Surrogate-model predictions

Zr$_2$Si (101) [I4/mcm]/Pa (110) [I4/mmm] was studied in ML-predicted r2SCAN+rVV10, where its work of separation W$_{sep}$ equals 3.29 J m-2.
LaH$_2$ (111) [Fm$\bar{3}$m]/SnS (100) [Pnma] was studied in ML-predicted r2SCAN+rVV10 (remark: this method failed a lab check: work of separation), where its work of separation W$_{sep}$ equals 0.82 J m-2.